Learned estimates of DFT results for known or invented materials (not simulated directly):

## TaCe₃O₄S₃ [Pbam]
ML-r2SCAN shifted to the HSE06 gap results
birefringence (λ = 589 nm): 0.090